Values estimated by a neural network for materials that may not exist (not first-principles results)

With an ML model of a learned potential, we obtain for a-Ge₀.₇Al₀.₃O₁.₈₅ a ρ of 3.20 g/cc.

With an ML model of a learned potential, we obtain for a-Si₀.₅Al₀.₂₆Ta₀.₂₄OxNy (N/(N+O) = 0.06) a ρ of 3.64 g/cc.

With an ML model of a learned potential, we obtain for amorphous As85Sr15 oxynitride with 33% N a ρ of 4.15 g/cc.

With an ML model of a learned potential, we obtain for a-Si₀.₈₈Sr₀.₁₂OxNy (N/(N+O) = 0.37) a ρ of 2.86 g/cc.

Calculations on a-Si₀.₆₃Ti₀.₃₇OxNy (N/(N+O) = 0.37) with an ML model of a learned potential yield a ρ of 3.16 g/cc.

Calculations on amorphous Au61Si39 oxynitride with 21% N with an ML model of a learned potential yield a ρ of 4.53 g/cc.

With an ML model of a learned potential, we obtain for amorphous Ge48Al47Ti5 oxynitride with 14% N a ρ of 3.47 g/cc.

Calculations on a-Al₀.₄₃Si₀.₄₂Ti₀.₁₅O₁.₇₈₅ with an ML model of a learned potential yield a ρ of 2.61 g/cc.

Calculations on amorphous As21Se20S59 with an ML model of a learned potential yield a ρ of 2.93 g/cc.

Calculations on amorphous La53Si42Ti5 oxide with an ML model of a learned potential yield a ρ of 4.75 g/cc.

With an ML model of a learned potential, we obtain for amorphous Sb95Al5 oxynitride with 28% N a ρ of 5.07 g/cc.

Calculations on SiO₂–Ta₂O₅–Y₂O₃ glass (95.8 mol% SiO₂, 2.6 mol% Ta₂O₅, 1.6 mol% Y₂O₃) with an ML model of a learned potential yield a ρ of 2.51 g/cc.

Calculations on a-As₂₃Ga₁₀Sb₁₄Se₁₀Te₄₃ with an ML model of a learned potential yield a ρ of 5.40 g/cc.

With an ML model of a learned potential, we obtain for a-As₂₈S₅₅Se₁₇ a ρ of 3.04 g/cc.

With an ML model of a learned potential, we obtain for a-Si₀.₅₆Sr₀.₃₅Al₀.₀₉O₁.₆₀₅ a ρ of 3.18 g/cc.

Calculations on a-Al₉S₄Se₉Te₇₈ with an ML model of a learned potential yield a ρ of 5.35 g/cc.